(100) orthorhombic BaMnF$_4$ surface (Cmc2$_1$, No. 36), from the bulk band edges
functional: ML-r2SCAN+U
electron affinity: 0.60 eV

(10$\bar{1}$1) hexagonal YGaO$_3$ surface (P6$_3$/mmc, No. 194), from the bulk band edges
functional: ML-HSE06
electron affinity: 1.93 eV

(010) triclinic BaLa$_2$SiO$_7$ surface (P$\bar{1}$, No. 2), from the bulk band edges
functional: ML-r2SCAN
electron affinity: 1.29 eV

(001) monoclinic La$_3$ThO$_6$I surface (C2/m, No. 12), from the bulk band edges
functional: ML-HSE06
electron affinity: 2.16 eV

(010) monoclinic Mg$_2$Ta$_2$O$_7$ surface (C2/m, No. 12), from the bulk band edges
functional: ML-r2SCAN
electron affinity: 2.79 eV

(111) orthorhombic K$_2$NiF$_4$ surface (Cmce, No. 64), from the bulk band edges
functional: ML-r2SCAN
electron affinity: 0.98 eV

(100) tetragonal Sr$_2$InNbO$_6$ surface (I4/m, No. 87), from the bulk band edges
functional: ML-HSE06
electron affinity: 2.20 eV

BaPbSi2O6 (Cmcm), (021) surface, from the bulk band edges
functional: ML-HSE06
electron affinity: 1.52 eV

(110) orthorhombic MgScLaO$_4$ surface (Imma, No. 74), from the bulk band edges
functional: ML-HSE06
electron affinity: 0.51 eV

AgCd2GaS4 (I-42m), (101) surface, from the bulk band edges
functional: ML-HSE06
electron affinity: 4.37 eV

(001) tetragonal Nd$_2$OSe$_2$ surface (P4/nmm, No. 129), from the bulk band edges
functional: ML-HSE06
remark: 4f levels left out
electron affinity: 4.57 eV

(001) orthorhombic HoInO$_3$ surface (Pnma, No. 62), from the bulk band edges
functional: ML-HSE06
remark: 4f levels left out
electron affinity: 2.19 eV

(100) orthorhombic Tl$_2$SnO$_3$ surface (Cmc2$_1$, No. 36), from the bulk band edges
functional: ML-r2SCAN
electron affinity: 3.33 eV

Sr6Te3SeS2 (C2/m), (10-1) surface, from the bulk band edges
functional: ML-r2SCAN+rVV10
electron affinity: 2.43 eV

Ni2SiSe4 (Pnma), (100) surface, from the bulk band edges
functional: ML-r2SCAN+U
electron affinity: 4.84 eV

(041) orthorhombic BaCuInS$_3$ surface (Cmcm, No. 63), from the bulk band edges
functional: ML-HSE06
electron affinity: 3.57 eV